Estimated by a model fitted to DFT

ML-r2SCAN+rVV10 predicts that Pnma Cr3C2(100) on Im-3m Li(100) has a W_sep of 2.45 J/m2.

ML-r2SCAN+rVV10 predicts that PtCoO2 (0001)/Pt (100) has a W_sep of 5.25 J/m2.

ML-r2SCAN+rVV10 gives Tl (10-11)/cubic TaN (100) a W_sep of 1.04 J/m2.

ML-r2SCAN+rVV10 gives P63/mmc Ti3Al(0001) on Pnnm Pd2B(101) a W_sep of 4.4 J/m2.

ML-r2SCAN+rVV10 predicts that trigonal GeO2 (10-11)/BaNiO3 (11-20) has a W_sep of 1.47 J/m2.

ML-r2SCAN+rVV10 predicts that TiW (100) [bcc (100)]/BaTe (100) (remark: this method failed a lab check: work of separation) has a W_sep of 1 J/m2.

ML-r2SCAN+rVV10 predicts that P63/mmc AuSn(10-11) on Ccce AuSn4(010) has a W_sep of 1.12 J/m2.

ML-r2SCAN+rVV10 gives Ti2O (01-11)/Cu3Al (100) a W_sep of 3.08 J/m2.

ML-r2SCAN+rVV10 gives PdSe2 (001)/CaSe (100) a W_sep of 0.55 J/m2.

ML-r2SCAN+rVV10 predicts that Ta2Ni (110)/CaBr2 (100) (remark: this method failed a lab check: work of separation) has a W_sep of 1.15 J/m2.

ML-r2SCAN+rVV10 predicts that Ta2Se (001)/Ir3Ge7 (100) has a W_sep of 0.65 J/m2.

ML-r2SCAN+rVV10 predicts that I23 Bi12SiO20(110) on Fm-3m ZrO2(110) has a W_sep of 1.6 J/m2.

ML-r2SCAN+rVV10 gives TaB2 (10-11)/Pb (111) a W_sep of 1.45 J/m2.

ML-r2SCAN+rVV10 gives PrMg2 (111)/Ag (111) a W_sep of 1.89 J/m2.

ML-r2SCAN+rVV10 gives P6/mmm YCo5(10-10) on R-3m Y2C(10-14) a W_sep of 3.36 J/m2.

ML-r2SCAN+rVV10 predicts that LaNbO4 (22-1)/Ag2BaGeS4 (100) has a W_sep of 1 J/m2.

ML-r2SCAN+rVV10 predicts that Ir2P (100)/PdCoO2 (0001) has a W_sep of 4.9 J/m2.

ML-r2SCAN+rVV10 predicts that hexagonal Co (0001)/ScSb (100) has a W_sep of 2.31 J/m2.

ML-r2SCAN+rVV10 predicts that SrSi6N8 (010)/Si2N2O (110) has a W_sep of 2.95 J/m2.

ML-r2SCAN+rVV10 predicts that Ni2Ge (100)/Y2C (10-14) has a W_sep of 3.17 J/m2.

ML-r2SCAN+rVV10 predicts that Imm2 Cu2GeTe3(101) on P-6m2 MoP(10-11) has a W_sep of 1.97 J/m2.

ML-r2SCAN+rVV10 predicts that Pt3Sn (111) on NaF (110) (remark: this method failed a lab check: a work of adhesion's change between two substrates) has a W_sep of 0.78 J/m2.

ML-r2SCAN+rVV10 predicts that orthorhombic perovskite BaTiO3 (100)/SiGe (110) has a W_sep of 1.27 J/m2.

ML-r2SCAN+rVV10 predicts that Pm-3m LuPd(110) on Cmcm MgTi2O5(110) (remark: this method failed a lab check: work of separation) has a W_sep of 1.67 J/m2.